Learned estimates of DFT results for known or invented materials (not first-principles results).

With ML-r²SCAN, we obtain for the (101) surface of Cr2 Mn3 Ti1 in P4/mmm a chlorine adsorption energy calculated with the r²SCAN functional of -2.40 eV.
With an ML model of the study of adsorption in HSE06 (starting from r2SCAN's structures), we obtain for the (0001) surface of Au14 P1 Se13 in R3 a HSE06 adsorption energy of H of -0.43 eV.
With ML-r²SCAN, we obtain for the (11-23) surface of Mg1 N1 Sc2 in P63/mmc a *CO adsorption energy ΔE from r2SCAN of -2.94 eV.
Calculations on the (010) surface of Al4 As1 P3 in Amm2 with an ML model of the study of adsorption in HSE06 (starting from r2SCAN+rVV10's structures) yield a HSE06 adsorption energy of S of -0.18 eV.
With ML-RPBE, we obtain for the (11-22) surface of Mn3 Ti1 V1 Zr3 in P63/mcm an E_ads of CO (RPBE) of -2.78 eV.
With ML-RPBE, we obtain for the (015) surface of Pd1 Rh3 Y1 in I4mm an E_ads of OOH (RPBE) of 2.39 eV.
Calculations on the (001) surface of Ge2 Ho5 Tl1 in I4/mcm with an ML model of the study of adsorption in HSE06 (starting from r2SCAN's structures) yield a HSE06 adsorption energy of H of -1.05 eV.
Calculations on the (001) surface of Al1 Ca3 Sb3 in Cmce with an ML model of the study of adsorption in HSE06 (starting from r2SCAN+rVV10's structures) yield a HSE06 adsorption energy of S of -0.61 eV.
With ML-r²SCAN, we obtain for the (11-21) surface of In1 Ir1 Y1 in P-62m a *NH3 adsorption energy ΔE from r2SCAN of -1.02 eV.
With ML-r²SCAN, we obtain for the (0001) surface of Ni2 Sc1 Zn1 in P63/mmc a hydrogen adsorption energy calculated with the r²SCAN functional of -0.86 eV.
Calculations on the (001) surface of Co3 Nb1 S1 in Amm2 with ML-r²SCAN yield a *NH3 adsorption energy ΔE from r2SCAN of -0.75 eV.
With an ML model of the study of adsorption in HSE06 (starting from r2SCAN's structures), we obtain for the (111) surface of CsC2PH6Se2 in C2/c a HSE06 adsorption energy of O of 1.94 eV.
Calculations on the (10-10) surface of C1 Mo1 in P-6m2 with an ML model of the study of adsorption in HSE06 (starting from r2SCAN's structures) yield a HSE06 adsorption energy of S of -2.75 eV.
Calculations on the (100) surface of Ni4 P4 Ti3 in Immm with an ML model of the study of adsorption in HSE06 (starting from r2SCAN's structures) yield a HSE06 adsorption energy of S of -2.56 eV.
With ML-RPBE, we obtain for the (001) surface of H4 La1 Y1 in P4/nmm a RPBE adsorption energy of H of -0.24 eV.
With ML-RPBE, we obtain for the (011) surface of Ni2 Pt1 in Cmcm a RPBE adsorption energy of H of -0.36 eV.